Machine-learning estimates (not simulated directly)

| Formula | Method | Remark | Work of adhesion (capped at twice the metal surface energy) [J m⁻²] |
|---|---|---|---|
| In(101) on KBr(001) (rock salt structure) | ML-r2SCAN+rVV10 | this method failed a lab check | 0.264 |
| Ta2Si(112) covered by Ni(001) | ML-r2SCAN+rVV10 | this method failed a lab check | 4.83 |
| CuAu(101) on Na2O(111) (antifluorite structure) | ML-r2SCAN+rVV10 | this method failed a lab check | 0.59 |
| OsO2(110) covered by Rh(111) | ML-r2SCAN+rVV10 | this method failed a lab check | 2.40 |
| CaMoO4(112) covered by Bi(0001) | ML-r2SCAN+rVV10 | this method failed a lab check | 0.317 |
| MgWO4(−111) covered by Sr(111) | ML-r2SCAN+rVV10 | this method failed a lab check | 0.82 |
| Sn-terminated Ti2SnC(0001) covered by Cu3Au(111) | ML-r2SCAN+rVV10 | this method failed a lab check | 2.23 |
| tetragonal zirconia-structured ZrO2(001) covered by CoAl(110) | ML-r2SCAN+rVV10 | this method failed a lab check | 1.38 |
| SrO-terminated SrTiO3(001) covered by Au(001) | ML-r2SCAN+rVV10 | this method failed a lab check | 0.83 |
| Pt(111) on Ca-ended CaTiO3(010) (orthorhombic perovskite structure) | ML-r2SCAN+rVV10 | this method failed a lab check | 1.18 |
| V2C(111) covered by CuZn(110) | ML-r2SCAN+rVV10 | this method failed a lab check | 3.02 |
| TaN-terminated Ta2N(10−11) covered by Zr(0001) | ML-r2SCAN+rVV10 | this method failed a lab check | 3.84 |
| PtCoO2(01−12) covered by Zn(0001) | ML-r2SCAN+rVV10 | this method failed a lab check | 1.15 |
| MoSi2(001) covered by Pb(111) | ML-r2SCAN+rVV10 | this method failed a lab check | 0.93 |
| SrMoO4(112) covered by Mo(110) | ML-r2SCAN+rVV10 | this method failed a lab check | 1.33 |
| Ti-terminated Ti2AlN(0001) covered by Pt(111) | ML-r2SCAN+rVV10 | this method failed a lab check | 4.09 |
| K-terminated KMgF3(001) covered by TiN(001) | ML-r2SCAN+rVV10 | this method failed a lab check | 0.362 |
| Mg-terminated KMgF3(001) covered by CuPd(110) | ML-r2SCAN+rVV10 | this method failed a lab check | 0.58 |
| Ta2O5(111) covered by Na(110) | ML-r2SCAN+rVV10 | this method failed a lab check | 0.52 |
| WO3(−101) covered by Pt(001) | ML-r2SCAN+rVV10 | this method failed a lab check | 0.63 |
| ZrSiO4(101) covered by Co(0001) | ML-r2SCAN+rVV10 | this method failed a lab check | 1.31 |
| Sr-terminated SrSnO3(010) covered by W(110) | ML-r2SCAN+rVV10 | this method failed a lab check | 1.21 |
| Mo-terminated MoB2(0001) covered by Rh(111) | ML-r2SCAN+rVV10 | this method failed a lab check | 5.5 |
| Pt3Sn(111) on HfSiO4(101) (zircon structure) | ML-r2SCAN+rVV10 | this method failed a lab check | 1.32 |